Surrogate-model predictions for known or invented materials (not simulated directly).

I on Se's site in Bi2Se3 in R-3m was studied in ML-r2SCAN+rVV10 with HSE06 band edges (remark: further charges may be stable), where its charge-state transition level (+/0) referenced to the VBM equals 0.82 eV.
Within ML-DFT-PBEsol, Ga2TiIr5B2(100) in P4/mbm is found to have a surface energy σ of 2.01 J m⁻².